Machine-learning estimates, not calculations

{"compound": "Cmcm SrSn(010) deposited on I4/mmm Sm2O2Te(101)", "method": "surrogate r²SCAN+rVV10", "remark": "this method failed a lab check: work of separation", "interfacial work of separation [J m-2]": 0.7}
{"compound": "Li(110) on TaN(110) (rock salt structure)", "method": "surrogate r²SCAN+rVV10", "remark": "this method has passed no lab check, and failed one on pairs that react", "interfacial work of separation [J m-2]": 2.53}